ML-r2SCAN+U gives InRuAsO6 in P-31c, trigonal a hole mass of 3.3 m_e. ML-r2SCAN+rVV10 gives TlKSbF5 in Fmmm, orthorhombic a hole mass of 2.84 m_e.